Output of a DFT surrogate for known or invented materials (not simulated directly)

[ML-r²SCAN+U] CrPbRbF6 (P3), T = 300 K: isotopically pure lattice thermal conductivity = 0.88 W/(m K)
[ML-r²SCAN+U] MnSb2O6 (P321), at 300 K: isotopically pure lattice thermal conductivity = 10.9 W/(m K)
[ML-r²SCAN+rVV10] ordered In0.875Al0.125Sb (F-43m), T = 300 K: isotopically pure lattice thermal conductivity = 11.4 W/(m K)
[ML-r²SCAN+rVV10] ZrLa3Tl3S8 (R-3m), T = 300 K: isotopically pure lattice thermal conductivity = 0.92 W/(m K)